Learned estimates of DFT results (not calculations)

Calculations on the interface of ZnS with GaAs, coherently strained to (001)-oriented ZnS with ML-HSE06 + SOC (remark: this method failed a lab check) yield an electron barrier from the first layer into the second of -0.2 eV.

With ML-HSE06 + SOC, we obtain for the interface of Al$_{0.9375}$Ga$_{0.0625}$As$_{0.875}$P$_{0.125}$ with In$_{0.375}$Al$_{0.625}$As$_{0.375}$P$_{0.625}$, coherently strained to (001)-oriented In$_{0.625}$Al$_{0.375}$P (remark: this method failed a lab check) an electron barrier from the first layer into the second of 0.1 eV.

Calculations on the interface of AlSb with In$_{0.4375}$Al$_{0.5625}$As$_{0.1875}$Sb$_{0.8125}$, coherently strained to (110)-oriented GaSb with ML-HSE06 + SOC (remark: this method failed a lab check) yield an electron barrier from the first layer into the second of -0.2 eV.

Calculations on In0.375Ga0.625As/AlAs0.3125P0.625Sb0.0625 on GaAs(001) with ML-HSE06 + SOC (remark: this method failed a lab check) yield an electron barrier from the first layer into the second of 0.2 eV.

Calculations on the interface of Si with Si$_{1-x}$Ge$_x$ (x = 0.53125), coherently strained to (001)-oriented Si$_{0.25}$Ge$_{0.75}$ with ML-HSE06 + SOC (remark: this method failed a lab check) yield an electron barrier from the first layer into the second of 0.5 eV.

Calculations on the interface of In$_x$Ga$_{1-x}$As (x = 0.3125) with Hg$_{0.6875}$Zn$_{0.3125}$S$_{0.75}$Se$_{0.25}$, coherently strained to (001)-oriented In$_{0.75}$Al$_{0.25}$As with ML-HSE06 + SOC (remark: this method failed a lab check) yield an electron barrier from the first layer into the second of -0.4 eV.

With ML-HSE06 + SOC, we obtain for the interface of In$_{0.125}$Al$_{0.125}$Ga$_{0.75}$N with Al$_x$Ga$_{1-x}$N (x = 0.8125), coherently strained to (0001)-oriented AlN (remark: this method failed a lab check) an electron barrier from the first layer into the second of 1.4 eV.

With ML-HSE06 + SOC, we obtain for Si0.5Ge0.5/AlAs0.9375P0.0625 on GaAs(001) (remark: this method failed a lab check) an electron barrier from the first layer into the second of 0.2 eV.

Calculations on the interface of Al$_x$Ga$_{1-x}$Sb (x = 0.875) with Al$_x$Ga$_{1-x}$Sb (x = 0.9375), coherently strained to (001)-oriented InAs with ML-HSE06 + SOC (remark: this method failed a lab check) yield an electron barrier from the first layer into the second of 0.0 eV.

With ML-HSE06 + SOC, we obtain for the interface of In$_{0.875}$Ga$_{0.125}$As$_{0.125}$P$_{0.875}$ with In$_{0.375}$Al$_{0.5}$Ga$_{0.125}$As, coherently strained to (001)-oriented GaAs (remark: this method failed a lab check) an electron barrier from the first layer into the second of 0.3 eV.

Calculations on AlAs0.75Sb0.25/Hg0.625Zn0.375S on GaAs(001) with ML-HSE06 + SOC (remark: this method failed a lab check) yield an electron barrier from the first layer into the second of -1.1 eV.

Calculations on the interface of GaAs$_{1-x}$P$_x$ (x = 0.75) with AlAs, coherently strained to (001)-oriented GaP with ML-HSE06 + SOC (remark: this method failed a lab check) yield an electron barrier from the first layer into the second of -0.5 eV.

Calculations on Zn0.375Cd0.625Se/GaAs0.5Sb0.5 on InP(001) with ML-HSE06 + SOC (remark: this method failed a lab check) yield an electron barrier from the first layer into the second of 0.3 eV.

With ML-HSE06 + SOC, we obtain for the interface of InAs$_{1-x}$P$_x$ (x = 0.0625) with In$_x$Ga$_{1-x}$P (x = 0.9375), coherently strained to (001)-oriented InP (remark: this method failed a lab check) an electron barrier from the first layer into the second of 0.4 eV.

With ML-HSE06 + SOC, we obtain for Zn0.1875Mg0.8125Se0.6875Te0.3125/MgSe0.9375Te0.0625 on In0.625Al0.375As(001) (remark: this method failed a lab check) an electron barrier from the first layer into the second of 0.0 eV.

With ML-HSE06 + SOC, we obtain for the interface of In$_{0.1875}$Ga$_{0.8125}$As$_{0.3125}$P$_{0.6875}$ with Al$_{0.4375}$Ga$_{0.5625}$As$_{0.1875}$P$_{0.8125}$, coherently strained to (110)-oriented In$_{0.1875}$Al$_{0.1875}$Ga$_{0.625}$As (remark: this method failed a lab check) an electron barrier from the first layer into the second of 0.1 eV.

With ML-HSE06 + SOC, we obtain for the interface of Cd$_x$Zn$_{1-x}$Te (x = 0.4375) with Cd$_{0.6875}$Mg$_{0.3125}$S$_{0.25}$Te$_{0.75}$, coherently strained to (001)-oriented CdTe (remark: this method failed a lab check) an electron barrier from the first layer into the second of -0.2 eV.

Calculations on Al0.3125Ga0.6875As0.4375P0.5625/AlSb on GaAs(001) with ML-HSE06 + SOC (remark: this method failed a lab check) yield an electron barrier from the first layer into the second of -0.2 eV.

With ML-HSE06 + SOC, we obtain for the interface of GaSb with In$_x$Ga$_{1-x}$P (x = 0.4375), coherently strained to (001)-oriented GaAs (remark: this method failed a lab check) an electron barrier from the first layer into the second of 0.1 eV.

With ML-HSE06 + SOC, we obtain for the interface of Cd$_x$Mg$_{1-x}$S (x = 0.1875) with InAs$_{1-x}$P$_x$ (x = 0.3125), coherently strained to (001)-oriented Al$_{0.25}$Ga$_{0.75}$P (remark: this method failed a lab check) an electron barrier from the first layer into the second of -0.7 eV.

With ML-HSE06 + SOC, we obtain for the interface of In$_x$Al$_{1-x}$As (x = 0.75) with In$_{0.5625}$Ga$_{0.4375}$P$_{0.5625}$Sb$_{0.4375}$, coherently strained to (001)-oriented GaAs (remark: this method failed a lab check) an electron barrier from the first layer into the second of 0.3 eV.

With ML-HSE06 + SOC, we obtain for the interface of Al$_x$Ga$_{1-x}$As (x = 0.5) with In$_{0.25}$Al$_{0.4375}$Ga$_{0.3125}$As$_{0.5}$P$_{0.5}$, coherently strained to (001)-oriented GaP (remark: this method failed a lab check) an electron barrier from the first layer into the second of -0.1 eV.

Calculations on the interface of AlAs$_{1-x}$Sb$_x$ (x = 0.0625) with Al$_x$Ga$_{1-x}$As (x = 0.0625), coherently strained to (001)-oriented In$_{0.25}$Al$_{0.75}$As with ML-HSE06 + SOC (remark: this method failed a lab check) yield an electron barrier from the first layer into the second of -0.2 eV.

With ML-HSE06 + SOC, we obtain for the interface of InP with InAs$_{1-x}$P$_x$ (x = 0.8125), coherently strained to (001)-oriented GaSb (remark: this method failed a lab check) an electron barrier from the first layer into the second of -0.1 eV.